{"formula": "largely disordered Re3Mg on an amorphous HfSiO4 substrate", "xc": "ML-r2SCAN meta-GGA", "remark": "a learned potential made the glass; this method failed a lab check", "effective work function [eV]": 4.00}
{"formula": "ReY on an amorphous SiO2 substrate", "xc": "ML-r2SCAN meta-GGA", "remark": "a learned potential made the glass; this method failed a lab check", "effective work function [eV]": 3.15}
{"formula": "largely disordered RuY on an amorphous ZrO2 substrate, with 2 O/nm² at the interface", "xc": "ML-r2SCAN meta-GGA", "remark": "a learned potential made the glass; this method failed a lab check", "effective work function [eV]": 3.44}
{"formula": "crystalline Ni3Al on an amorphous ZrO2 substrate", "xc": "ML-r2SCAN meta-GGA", "remark": "a learned potential made the glass; this method failed a lab check", "effective work function [eV]": 4.25}
{"formula": "crystalline Zr3Mg on an amorphous HfO2 substrate", "xc": "ML-r2SCAN meta-GGA", "remark": "a learned potential made the glass; this method failed a lab check", "effective work function [eV]": 3.53}
{"formula": "crystalline TaZrN2 on an amorphous Al2O3 substrate", "xc": "ML-r2SCAN meta-GGA", "remark": "a learned potential made the glass; this method failed a lab check", "effective work function [eV]": 4.53}
{"formula": "largely disordered FeRu on amorphous HfSiO4 with 4.5 O/nm² between them", "xc": "ML-r2SCAN meta-GGA", "remark": "a learned potential made the glass; this method failed a lab check", "effective work function [eV]": 5.18}
{"formula": "crystalline Pd3Ir on amorphous HfO2 with 2 O/nm² between them", "xc": "ML-r2SCAN meta-GGA", "remark": "a learned potential made the glass; this method failed a lab check", "effective work function [eV]": 5.49}